MgCu6Zn6 (space group #191) | ML-r²SCAN | interband ε2 at 1.25 eV: 37
WMoTe2Se2 (space group P-6m2), Te on Se's site, in the growth that favours it most | ML-r2SCAN+rVV10 with HSE06 band edges (remark: further charges may be stable) | E_f(q = 0, EF = E_VBM): 0.0 eV